DyCsTe₂(0001) (No. 166) / ML-r2SCAN+rVV10 / E_surf: 0.45 J/m²
potassium niobate/AgTa₀.₂₅Nb₀.₇₅O₃ heterojunction, pseudomorphic on LaGa₀.₅Sc₀.₅O₃(001) / an ML model of a dielectric-dependent hybrid+SOC (remark: this method failed a lab check) / CBO (AgTa₀.₂₅Nb₀.₇₅O₃ relative to KNbO₃): 0.12 eV
Hf₃N₂ (No. 166) / ML-DFT-PBEsol / shear modulus G: 140 GPa
Fm-3m SrF2(111) on Pnma SnS(100) / ML-r2SCAN+rVV10 with HSE06 band edges / VBO (SrF₂ relative to SnS): -4.93 eV
Ga₂PbI₂Br₂ (No. 12) / ML-r2SCAN+rVV10 / hole effective mass: 0.67 m_e
a-Si₀.₇₂Mg₀.₂La₀.₀₈O₀.₉₁₇N₀.₅₆₂ / ML-DFT (r2SCAN) (remark: a learned potential made the glass) / form. energy: -2.22 eV per atom
ZnW₃(100) (No. 225) / ML-DFT (r2SCAN) / E_surf: 2.88 J/m²
Ir₄Nb₇Mn₂C₄(01-13) (No. 156) / ML-DFT (r2SCAN) / vacuum work function: 4.14 eV
PtRh₃B (No. 12) / ML-DFT (r2SCAN) / unscreened plasma frequency: 4.44 eV
In₂Zn₄Sb₃I₅(010) (No. 25) / ML-DFT (r2SCAN) / valence band maximum below the vacuum level: 5.40 eV
triiron aluminide (Fe₃Al) (No. 221) / ML-DFT (r2SCAN) / electrical resistivity at 300 K: 18.8 uOhm cm
SnGa₂MgAs₄ (No. 82), La(Sn) center / ML-r2SCAN+rVV10 with HSE06 band edges (remark: further charges may be stable) / (+1/0) charge transition level above the VBM: 0.04 eV
lanthanum vanadate (LaVO₄) (No. 141), Co(V) center / ML-r2SCAN with HSE06 band edges (remark: further charges may be stable) / (+1/0) charge transition level above the VBM: 1.30 eV
BaSnLa₂O₆ (No. 148) / ML-r2SCANh / static relative permittivity: 22.7
BaSiS₃ (No. 62) / ML-r2SCAN, averaged at 300 K, over all directions / avg. mh*: 1.51 m_e
Li₂B₂SeS₃ (No. 2), absolute temperature 300 K / ML-r2SCAN+rVV10 / κL (isotopically pure): 5.1 W/(m K)
In₀.₁₈₇₅Al₀.₈₁₂₅As₀.₃₁₂₅P₀.₆₈₇₅/GaAsP (87.5% P) heterojunction, pseudomorphic on GaAs(110) / ML-HSE06+SOC (remark: this method failed a lab check) / VBO (In₀.₁₈₇₅Al₀.₈₁₂₅As₀.₃₁₂₅P₀.₆₈₇₅ relative to GaAs₀.₁₂₅P₀.₈₇₅): -0.44 eV
Cu₂InGeS₂F₃(011) (No. 3) / ML-DFT (r2SCAN) / E_surf: 0.24 J/m²
amorphous hafnium oxide/Re₃Ru interface / ML-DFT (r2SCAN) (remark: a learned potential made the glass; this method failed a lab check) / EWF: 4.18 eV
cubic strontium oxide (100)/hexagonal Zr₂N₂S(0001) junction / ML-r2SCAN+rVV10 (remark: this method failed a lab check) / interface separation energy: 1.00 J/m²
a-Sr₀.₅₂Si₀.₄₃Ta₀.₀₅O₁.₃₇₃N₀.₀₈₈ / an ML model of a learned potential / specific mass: 3.96 g cm⁻³
BL NiCl₃ (SG #151) / ML-r2SCAN+rVV10 (remark: this method failed a lab check) / separation work: 0.229 J/m²
ZnCdSe (25% Zn)/CdMgSe (12.5% Cd) heterojunction, pseudomorphic on InP(001) / ML-HSE06+SOC (remark: this method failed a lab check) / CBO (Cd₀.₁₂₅Mg₀.₈₇₅Se relative to Zn₀.₂₅Cd₀.₇₅Se): 0.93 eV
RuN₅ (No. 216) / ML-DFT (r2SCAN) / shear modulus G: 15.2 GPa
Sr2Cu3O4Cl2 (I4/mmm), at 300 K / ML-DFT (r2SCAN) / κL (isotopically pure): 3.7 W/(m K)
Ga₄Rh₃Ni (No. 6) / ML-DFT (r2SCAN) / shear modulus G: 62 GPa
Rb5H4 (P-3m1), (01-12) surface / ML-r2SCAN+rVV10 / vacuum work function: 2.01 eV
AgAlTe2 (Pna21) / ML-hybrid DFT (HSE06) / ε∞: 7.18
a-Sb₃₄Se₄₅Ag₂₁ / ML-r2SCAN with HSE06's shift (remark: a learned potential made the glass; this method failed a lab check) / estimated Tauc-plot optical bandgap: 0.92 eV
amorphous Ca51Al49 oxide / ML-r2SCAN+rVV10 (remark: a learned potential made the glass) / energy of formation from the elements: -3.25 eV per atom
RbLuF4 (P321) / ML-DFT (r2SCAN) / hole effective mass: 19.6 m_e
GaMoTa₉Mg(0001) (No. 158) / ML-DFT (r2SCAN) / E_surf: 2.13 J/m²